Values estimated by a neural network for known or invented materials:

[ML-r2SCAN+rVV10] Fd-3m YNi2(111) on P63/mmc AuSn(0001) (remark: this method failed a lab check): work of separation = 3.2 J/m²
[ML-r2SCAN+rVV10 with HSE06 band edges] Ba5Sb4 [Cmce], Co atom occupying a Sb lattice site (remark: further charges may be stable): transition level above valence band (0/-1) = 0.4 eV
[ML-r2SCAN] Ag3AlO4 [P-43n], (110) slab: surface energy = 0.8 J/m2
[ML-r2SCAN+D3] amorphous Ge10Si10As7Se73 (at.%) (remark: a learned potential made the glass): formation energy = -0.2 eV/atom
[ML-r2SCAN+rVV10] amorphous Al40Si23B22Mg15 oxynitride with 11% N (remark: a learned potential made the glass): formation energy = -2.7 eV/atom
[ML-r2SCAN+rVV10] CsCuMgTe6 [P-1]: mean linear thermal expansion at 300 K = 21 ppm/K
[ML-r2SCAN+rVV10] amorphous (GeO2)0.686(In2O3)0.163(SnO2)0.151 (remark: a learned potential made the glass): density = 5.3 g/cm³
[ML-r2SCAN+rVV10] monolayer ZrNCl/Pb(100): unrelaxed work of separation = 0.3 J/m²
[ML-r2SCAN] Ca2Cu3Ga2Zn3 [Pnc2]: plasma frequency = 5.1 eV
[ML-HSE06 with spin–orbit coupling] InAlP (25% In)/AlGaP (18.75% Al) interface (substrate: GaAs(001)) (remark: this method failed a lab check): electron barrier from the first layer into the second = 0.1 eV
[ML-r2SCAN+rVV10] InO2 [C2/m]: shear modulus = 44 GPa
[ML-r2SCAN with HSE06 band edges] O-terminated diamond(111) contacted by ErSi (remark: this method failed a lab check; 4f levels left out): electron barrier = 3.3 eV